compound; space group; functional; remark; top optical phonon [cm⁻¹]
Au2Se3; R-3; ML-DFT-r2SCAN; without LO-TO splitting; 221
FeLi3Na2O4; Pnnm; ML-r2SCAN+U; without LO-TO splitting; 718